Q: What does ML-r2SCAN+rVV10 with HSE06 band edges give for a hexagonal Ti(10-11)/monoclinic HfS₃(001) Schottky contact (remark: this method failed a lab check)?
A: The Schottky barrier Φ_n is -0.06 eV.

Q: What does ML-r2SCAN+rVV10 with HSE06 band edges give for a cubic TiN(100)/rhombohedral Al₂O₃(0001) Schottky contact (remark: this method failed a lab check)?
A: The Schottky barrier Φ_n is 3.61 eV.

Task: estimate the ML-r2SCAN+rVV10 with HSE06 band edges result for a hexagonal C(0001)/orthorhombic SnS(100) Schottky contact (remark: this method failed a lab check).
Answer: Schottky barrier Φ_n 0.90 eV

Q: What does ML-r2SCAN+rVV10 with HSE06 band edges give for P6/mmm BaAg5(10-10) on Pnma SrGd2O4(001) (remark: this method failed a lab check; 4f levels left out)?
A: The Schottky barrier Φ_n is 1.62 eV.

Q: What does ML-r2SCAN+rVV10 with HSE06 band edges give for an orthorhombic Nb₂B₃(010)/trigonal CaI₂(0001) Schottky contact (remark: this method failed a lab check)?
A: The Schottky barrier Φ_n is 0.58 eV.

Task: estimate the ML-r2SCAN+rVV10 with HSE06 band edges result for Fm-3m TiN(100) on Cmc21 Y3GaO6(110) (remark: this method failed a lab check).
Answer: Schottky barrier Φ_n 1.24 eV

Q: What does ML-r2SCAN+rVV10 with HSE06 band edges give for a cubic YPt₃(110)/rhombohedral KErS₂(10-14) Schottky contact (remark: this method failed a lab check; 4f levels left out)?
A: The Schottky barrier Φ_n is 1.20 eV.

Task: estimate the ML-r2SCAN+rVV10 with HSE06 band edges result for a cubic LaPb₃(111)/hexagonal AlN(0001)A Schottky contact, fit 2 (remark: this method failed a lab check).
Answer: Schottky barrier Φ_n 2.74 eV

Task: estimate the ML-r2SCAN+rVV10 with HSE06 band edges result for a cubic ScPt₃(100)/trigonal SnSe₂(0001) Schottky contact (remark: this method failed a lab check).
Answer: Schottky barrier Φ_n 0.19 eV

Task: estimate the ML-r2SCAN+rVV10 with HSE06 band edges result for a cubic LaTe(100)/tetragonal Ba₂OTe(001) Schottky contact (remark: this method failed a lab check).
Answer: Schottky barrier Φ_n 0.10 eV

Q: What does ML-r2SCAN+rVV10 with HSE06 band edges give for P63/mmc C(0001) on Fm-3m HgF2(111) (remark: this method failed a lab check)?
A: The Schottky barrier Φ_n is -0.05 eV.

Q: What does ML-r2SCAN+rVV10 with HSE06 band edges give for a hexagonal NiSb(10-10)/triclinic HfZrO₄(001) [baddeleyite (001)] Schottky contact (remark: this method failed a lab check)?
A: The Schottky barrier Φ_n is 1.79 eV.

Task: estimate the ML-r2SCAN+rVV10 with HSE06 band edges result for a cubic AuZn(110)/tetragonal AlGaAs₂(112) [zincblende (110)] Schottky contact (remark: this method failed a lab check).
Answer: Schottky barrier Φ_n 0.97 eV

Q: What does ML-r2SCAN+rVV10 with HSE06 band edges give for a fcc Co(100)/PbFCl-type LaSF(101) Schottky contact, fit 3 (remark: this method failed a lab check)?
A: The Schottky barrier Φ_n is 0.04 eV.

Q: What does ML-r2SCAN+rVV10 with HSE06 band edges give for a L12 CuAu₃(100)/monoclinic Ga₂O₃(100) Schottky contact (remark: this method failed a lab check)?
A: The Schottky barrier Φ_n is 0.36 eV.

Q: What does ML-r2SCAN+rVV10 with HSE06 band edges give for a hexagonal Zr₅Al₃C(0001)/Ba₃Hf₂O₇(001) [I4/mmm] Schottky contact (remark: this method failed a lab check)?
A: The Schottky barrier Φ_n is 0.92 eV.